Estimates from a network trained on simulations (not calculations).

amorphous La50Si37Ta13 oxynitride with 39% N / an ML model of a learned potential / mass per unit volume: 5.60 g/cm3
amorphous Ge41Si5Se54 / ML-r²SCAN+D3 (remark: a learned potential made the glass) / energy of formation: -0.18 eV atom⁻¹
Ag7AsS6 in P213 / ML-r2SCAN meta-GGA / electron effective mass: 0.243 mₑ
HfGeS₄ in P2/c, Al on the Hf site / ML-r²SCAN with HSE06 band edges (remark: further charges may be stable) / (+1/0) defect level above the top of the valence band: 0.41 eV
yttrium dicarbide/silicon(001) interface / ML-r²SCAN with HSE06 band edges (remark: this method failed a lab check) / electron barrier height: 0.29 eV
largely disordered BeW/a-ZrO₂ interface, with 2 interfacial O atoms per nm² / ML-r2SCAN meta-GGA (remark: a learned potential made the glass; this method failed a lab check) / Φm,eff: 3.95 eV
crystalline Nb₃Pt/a-HfSiO₄ interface / ML-r2SCAN meta-GGA (remark: a learned potential made the glass; this method failed a lab check) / Φm,eff: 4.21 eV
ZnBaTe₂O₇ in Ama2, N on the O site, in the growth that favours it most / ML-r²SCAN with HSE06 band edges (remark: further charges may be stable) / defect formation energy E^f for a mid-gap Fermi level: 3.80 eV
ZnHgMg₂S₄ (010) in Pmn2₁, from the bulk band edges / ML-HSE06 hybrid DFT / VBM depth below vacuum: 7.01 eV
a-HfAlOxNy (Hf:Al = 85:15, O:N = 67:33) / ML-r²SCAN+rVV10 (remark: a learned potential made the glass) / formation energy E_f: -2.97 eV atom⁻¹
a-Ti₀.₆₇Ta₀.₁₇W₀.₁₆O₂.₂₄₅ / ML-r²SCAN with HSE06's shift (remark: a learned potential made the glass; this method failed a lab check) / estimated Eg (Tauc): 4.02 eV
a-Ta₀.₉Ge₀.₁O₂.₄₅/4H-SiC stack / ML-r²SCAN with hybrid band edges (remark: a learned potential made the glass; this method failed a lab check) / conduction band offset (CBO, Ta₀.₉Ge₀.₁O₂.₄₅ relative to 4H-SiC): 0.42 eV
Mo₂GdTlO₈ in P4/nnc, at 300 K / ML-r2SCAN meta-GGA / isotopically pure lattice thermal conductivity: 1.11 W m⁻¹ K⁻¹
BaLa2In2O7 in P42/mnm, interstitial H, in the growth that favours it most / ML-r²SCAN with HSE06 band edges (remark: further charges may be stable) / defect formation energy E^f for a mid-gap Fermi level: 0.64 eV
Ga₂Li₃C₃ (011̄1) in P3̄m1 / ML-r2SCAN meta-GGA / workfunction: 3.10 eV
Bi₂Zr₆As (0001) in P6̄2m / ML-r2SCAN meta-GGA / workfunction: 3.39 eV
Bi₂SeTe₂ in R3̄m / ML-HSE06 hybrid DFT / ion-clamped dielectric constant: 20.6
In0.0625Al0.9375Sb/In0.9375Ga0.0625P on GaSb(001) / ML-HSE06 + spin-orbit coupling (remark: this method failed a lab check) / valence band lineup (In₀.₀₆₂₅Al₀.₉₃₇₅Sb measured from In₀.₉₃₇₅Ga₀.₀₆₂₅P): 0.47 eV
a-AlHfOxNy (Al:Hf = 85:15, O:N = 50:50) / ML-r²SCAN with HSE06's shift (remark: a learned potential made the glass; this method failed a lab check) / estimated Eg (Tauc): 4.11 eV
MnBiGeO₅ in Pbam / ML-r²SCAN, with HSE06's ε∞ / static k value: 23.9
crystalline MoAlN₂/a-ZrO₂ interface / ML-r2SCAN meta-GGA (remark: a learned potential made the glass; this method failed a lab check) / Φm,eff: 3.65 eV
Ra2PtScO6 in I-43m, (110) surface / ML-r2SCAN meta-GGA / surface energy: 1.09 J m⁻²
amorphous Hf86Al14 oxynitride with 33% N / ML-r²SCAN with HSE06's shift (remark: a learned potential made the glass; this method failed a lab check) / estimated Eg (Tauc): 3.66 eV
chromium/silicon(111) interface, with Ge segregated at the interface / ML-r²SCAN with HSE06 band edges (remark: this method failed a lab check) / electron barrier height: 0.48 eV